ML-PBEsol+SOC gives Ni8CuTlP (#123) a room-temperature resistivity of 24.4 μΩ cm.
ML-DFT (PBEsol) gives RbZr3O (#63) a room-temperature resistivity of 62 μΩ cm.